Within ML-DFT (PBEsol), a neutral oxygen vacancy (VO) in Bi2As2O5S (P-1) (at the O-rich extreme) is found to have an E_f of 3.0 eV.
Within ML-r2SCAN+rVV10, the dilute limit of Sn doping in Sb (R-3m) is found to have a heat of solution with respect to the pure elemental solute of 0.1 eV.